Surrogate-model predictions

Q: What does ML-r2SCAN+rVV10 give for a film of hexagonal Mn5Ge3(10-10) on TaN(10-10) (P-62m)?
A: The ideal work of separation (W_sep) is 3.05 J m-2.

Q: What does ML-r2SCAN+rVV10 give for a film of cubic CoSi(100) on cuprite Cu2O(111) (remark: this method failed a lab check: work of separation)?
A: The ideal work of separation (W_sep) is 2.19 J m-2.

Task: estimate the ML-r2SCAN+rVV10 result for a film of hexagonal MgB2(0001) on perovskite YScO3(100) (remark: this method failed a lab check: work of separation).
Answer: ideal work of separation (W_sep) 2.1 J m-2

Q: What does ML-r2SCAN+rVV10 give for a film of tetragonal TiAlN2(110) [rock salt (100)] on NaCl-type ErAs(100)?
A: The ideal work of separation (W_sep) is 1.61 J m-2.